Machine-learning estimates, not calculations

{"compound": "4H-SiC", "system": "substitutional Ca on the C sublattice diffusing with a C vacancy [+2]", "method": "ML-estimated r2SCAN", "migration energy [eV]": 4.69}